Si0.40625Ge0.59375/Si0.5Ge0.5 on Si(001) by ML-HSE06 with spin–orbit coupling (remark: this method failed a lab check) => CBO (Si0.5Ge0.5 − Si0.40625Ge0.59375) 0.0 eV
interface of Al0.25In0.75As with Ga0.1875In0.8125As, coherently strained to (001)-oriented AlP0.625Sb0.375 by ML-HSE06 with spin–orbit coupling (remark: this method failed a lab check) => CBO (In0.8125Ga0.1875As − In0.75Al0.25As) -0.3 eV
interface of Ga0.6875In0.3125As with Al0.6875In0.3125P, coherently strained to (110)-oriented Si0.21875Ge0.78125 by ML-HSE06 with spin–orbit coupling (remark: this method failed a lab check) => CBO (In0.3125Al0.6875P − In0.3125Ga0.6875As) 0.3 eV
interface of In0.25Ga0.75As0.125Sb0.875 with Al0.5625In0.4375As, coherently strained to (001)-oriented In0.375Al0.625Sb by ML-HSE06 with spin–orbit coupling (remark: this method failed a lab check) => CBO (In0.4375Al0.5625As − In0.25Ga0.75As0.125Sb0.875) 0.1 eV
interface of InSb0.125As0.875 with Ga0.3125In0.6875As, coherently strained to (001)-oriented InP by ML-HSE06 with spin–orbit coupling (remark: this method failed a lab check) => CBO (In0.6875Ga0.3125As − InAs0.875Sb0.125) 0.0 eV
interface of In0.5Al0.3125Ga0.1875As with Cd0.5Zn0.5Se, coherently strained to (001)-oriented Zn0.375Cd0.625Se by ML-HSE06 with spin–orbit coupling (remark: this method failed a lab check) => CBO (Zn0.5Cd0.5Se − In0.5Al0.3125Ga0.1875As) -0.1 eV
interface of In0.5Ga0.5As0.5Sb0.5 with aluminum antimonide, coherently strained to (001)-oriented GaSb by ML-HSE06 with spin–orbit coupling (remark: this method failed a lab check) => CBO (AlSb − In0.5Ga0.5As0.5Sb0.5) 1.0 eV
interface of Al0.5Ga0.5As0.4375Sb0.5625 with Al0.5625In0.4375As, coherently strained to (001)-oriented In0.0625Ga0.9375As by ML-HSE06 with spin–orbit coupling (remark: this method failed a lab check) => CBO (In0.4375Al0.5625As − Al0.5Ga0.5As0.4375Sb0.5625) -0.1 eV
interface of MgTe0.0625S0.9375 with Al0.375Ga0.625As0.75Sb0.25, coherently strained to (001)-oriented GaAs by ML-HSE06 with spin–orbit coupling (remark: this method failed a lab check) => CBO (Al0.375Ga0.625As0.75Sb0.25 − MgS0.9375Te0.0625) -0.1 eV
In0.125Al0.875N/Al0.5Ga0.5N on Al0.0625Ga0.9375N(0001) by ML-HSE06 with spin–orbit coupling (remark: this method failed a lab check) => CBO (Al0.5Ga0.5N − In0.125Al0.875N) 0.0 eV
interface of Al0.625In0.375N with Ga0.625Al0.375N, coherently strained to (0001)-oriented Al0.0625Ga0.9375N by ML-HSE06 with spin–orbit coupling (remark: this method failed a lab check) => CBO (Al0.375Ga0.625N − In0.375Al0.625N) 0.9 eV
Hg0.3125Mg0.6875Te/CdSe0.3125Te0.6875 on CdTe(001) by ML-HSE06 with spin–orbit coupling (remark: this method failed a lab check) => CBO (CdSe0.3125Te0.6875 − Hg0.3125Mg0.6875Te) -0.4 eV
interface of Mg0.625Zn0.375Se0.8125Te0.1875 with Ge0.5625Si0.4375, coherently strained to (001)-oriented Zn0.0625Cd0.9375S by ML-HSE06 with spin–orbit coupling (remark: this method failed a lab check) => CBO (Si0.4375Ge0.5625 − Mg0.625Zn0.375Se0.8125Te0.1875) -0.5 eV
interface of Ga0.8125In0.1875N with gallium nitride, coherently strained to (0001)-oriented GaN by ML-HSE06 with spin–orbit coupling (remark: this method failed a lab check) => CBO (GaN − In0.1875Ga0.8125N) 0.5 eV
interface of cadmium selenide with In0.375Al0.0625Ga0.5625As0.625P0.375, coherently strained to (110)-oriented GaSb by ML-HSE06 with spin–orbit coupling (remark: this method failed a lab check) => CBO (In0.375Al0.0625Ga0.5625As0.625P0.375 − CdSe) -0.2 eV
interface of gallium nitride with Ga0.9375In0.0625N, coherently strained to (0001)-oriented AlN by ML-HSE06 with spin–orbit coupling (remark: this method failed a lab check) => CBO (In0.0625Ga0.9375N − GaN) -0.2 eV
interface of Ga0.25In0.75P with Al0.0625In0.9375P, coherently strained to (001)-oriented InP by ML-HSE06 with spin–orbit coupling (remark: this method failed a lab check) => CBO (In0.9375Al0.0625P − In0.75Ga0.25P) 0.0 eV
interface of Ga0.8125Al0.1875As with Al0.0625In0.9375P, coherently strained to (001)-oriented InP by ML-HSE06 with spin–orbit coupling (remark: this method failed a lab check) => CBO (In0.9375Al0.0625P − Al0.1875Ga0.8125As) 0.0 eV
interface of GaSb0.9375As0.0625 with Ga0.5625In0.4375As, coherently strained to (001)-oriented InP by ML-HSE06 with spin–orbit coupling (remark: this method failed a lab check) => CBO (In0.4375Ga0.5625As − GaAs0.0625Sb0.9375) -0.8 eV
interface of In0.4375Al0.375Ga0.1875As with Al0.875In0.125As, coherently strained to (110)-oriented Hg0.0625Mg0.9375S by ML-HSE06 with spin–orbit coupling (remark: this method failed a lab check) => CBO (In0.125Al0.875As − In0.4375Al0.375Ga0.1875As) 0.1 eV
interface of AlP0.125As0.875 with Ga0.875In0.125Sb, coherently strained to (110)-oriented GaAs by ML-HSE06 with spin–orbit coupling (remark: this method failed a lab check) => CBO (In0.125Ga0.875Sb − AlAs0.875P0.125) -0.1 eV
In0.5Ga0.5P/Al0.8125Ga0.1875As0.25P0.75 on InP(001) by ML-HSE06 with spin–orbit coupling (remark: this method failed a lab check) => CBO (Al0.8125Ga0.1875As0.25P0.75 − In0.5Ga0.5P) -0.1 eV
interface of Ga0.375In0.625Sb with In0.375Al0.625P0.125Sb0.875, coherently strained to (001)-oriented In0.475Al0.525As by ML-HSE06 with spin–orbit coupling (remark: this method failed a lab check) => CBO (In0.375Al0.625P0.125Sb0.875 − In0.625Ga0.375Sb) 0.3 eV
interface of Cd0.3125Zn0.6875Se with magnesium sulfide, coherently strained to (110)-oriented GaAs by ML-HSE06 with spin–orbit coupling (remark: this method failed a lab check) => CBO (MgS − Zn0.6875Cd0.3125Se) 0.9 eV